Estimates for ideal, clean interfaces

We ran ML-predicted r²SCAN+rVV10 on ScPt<sub>3</sub>(110)/CuGaSe<sub>2</sub>(101) (remark: this method failed a lab check: work of separation) and found that its interface separation energy is 2.08 J m⁻².